crystalline TaZrC2 on amorphous HfO2 with 2 O/nm² between them was studied in ML-r²SCAN (remark: a learned potential made the glass; this method failed a lab check), where its effective work function equals 5.04 eV.

Within ML-r²SCAN, a Co3W electrode on ZrO2, with 4.5 interfacial O atoms per nm² (remark: a learned potential made the glass; this method failed a lab check) is found to have an effective work function of 4.61 eV.

SnHf on amorphous HfO2 was studied in ML-r²SCAN (remark: a learned potential made the glass; this method failed a lab check), where its effective work function equals 3.64 eV.

Within ML-r²SCAN, a Sc3Nb electrode on SiO2 (remark: a learned potential made the glass; this method failed a lab check) is found to have an effective work function of 3.33 eV.

an IrSb electrode on ZrO2 was studied in ML-r²SCAN (remark: a learned potential made the glass; this method failed a lab check), where its effective work function equals 4.69 eV.

Within ML-r²SCAN, a La3In electrode on SiO2 (remark: a learned potential made the glass; this method failed a lab check) is found to have an effective work function of 3.18 eV.

Within ML-r²SCAN, a Pt3Sn electrode on ZrO2, with 7 interfacial O atoms per nm² (remark: a learned potential made the glass; this method failed a lab check) is found to have an effective work function of 5.79 eV.

a largely disordered PdTi electrode on Al2O3, with 4.5 interfacial O atoms per nm² was studied in ML-r²SCAN (remark: a learned potential made the glass; this method failed a lab check), where its effective work function equals 4.14 eV.

Within ML-r²SCAN, crystalline Mo3YN4 on amorphous HfO2 (remark: a learned potential made the glass; this method failed a lab check) is found to have an effective work function of 3.67 eV.

Within ML-r²SCAN, a largely disordered Al3Ir electrode on HfO2 (remark: a learned potential made the glass; this method failed a lab check) is found to have an effective work function of 3.49 eV.

Within ML-r²SCAN, a Zn3Ni electrode on HfSiO4 (remark: a learned potential made the glass; this method failed a lab check) is found to have an effective work function of 4.05 eV.

Within ML-r²SCAN, crystalline PtRu on amorphous HfO2 with 4.5 O/nm² between them (remark: a learned potential made the glass; this method failed a lab check) is found to have an effective work function of 5.63 eV.

Within ML-r²SCAN, Tl3Ir on amorphous SiO2 (remark: a learned potential made the glass; this method failed a lab check) is found to have an effective work function of 3.69 eV.

a NiSc electrode on ZrO2, with 7 interfacial O atoms per nm² was studied in ML-r²SCAN (remark: a learned potential made the glass; this method failed a lab check), where its effective work function equals 3.59 eV.

crystalline Cd3Zn on amorphous HfO2 with 4.5 O/nm² between them was studied in ML-r²SCAN (remark: a learned potential made the glass; this method failed a lab check), where its effective work function equals 4.87 eV.

a largely disordered Ca3Mo electrode on Al2O3 was studied in ML-r²SCAN (remark: a learned potential made the glass; this method failed a lab check), where its effective work function equals 3.16 eV.

a CdGa electrode on ZrO2 was studied in ML-r²SCAN (remark: a learned potential made the glass; this method failed a lab check), where its effective work function equals 3.90 eV.

Within ML-r²SCAN, a PbTi electrode on Al2O3, with 4.5 interfacial O atoms per nm² (remark: a learned potential made the glass; this method failed a lab check) is found to have an effective work function of 4.25 eV.

Within ML-r²SCAN, NbCr on amorphous HfO2 (remark: a learned potential made the glass; this method failed a lab check) is found to have an effective work function of 3.74 eV.

a crystalline Ti3BeN4 electrode on ZrO2 was studied in ML-r²SCAN (remark: a learned potential made the glass; this method failed a lab check), where its effective work function equals 3.69 eV.

Within ML-r²SCAN, a Rh3Pd electrode on ZrO2 (remark: a learned potential made the glass; this method failed a lab check) is found to have an effective work function of 4.79 eV.

Within ML-r²SCAN, Ag3Ti on amorphous ZrO2 (remark: a learned potential made the glass; this method failed a lab check) is found to have an effective work function of 3.88 eV.

a HfCa3 electrode on HfO2 was studied in ML-r²SCAN (remark: a learned potential made the glass; this method failed a lab check), where its effective work function equals 3.25 eV.

a MoPd electrode on Al2O3, with 4.5 interfacial O atoms per nm² was studied in ML-r²SCAN (remark: a learned potential made the glass; this method failed a lab check), where its effective work function equals 5.24 eV.

an Os3W electrode on SiO2 was studied in ML-r²SCAN (remark: a learned potential made the glass; this method failed a lab check), where its effective work function equals 4.46 eV.

Within ML-r²SCAN, WSi3 on amorphous Al2O3 (remark: a learned potential made the glass; this method failed a lab check) is found to have an effective work function of 4.19 eV.

Within ML-r²SCAN, crystalline HfNbC2 on amorphous ZrO2 with 4.5 O/nm² between them (remark: a learned potential made the glass; this method failed a lab check) is found to have an effective work function of 3.56 eV.

Within ML-r²SCAN, crystalline HfSc on amorphous Al2O3 (remark: a learned potential made the glass; this method failed a lab check) is found to have an effective work function of 3.43 eV.

Within ML-r²SCAN, a CrSi3 electrode on ZrO2 (remark: a learned potential made the glass; this method failed a lab check) is found to have an effective work function of 3.92 eV.

TiOs on amorphous ZrO2 was studied in ML-r²SCAN (remark: a learned potential made the glass; this method failed a lab check), where its effective work function equals 3.91 eV.

a Nb3Sb electrode on HfO2 was studied in ML-r²SCAN (remark: a learned potential made the glass; this method failed a lab check), where its effective work function equals 3.93 eV.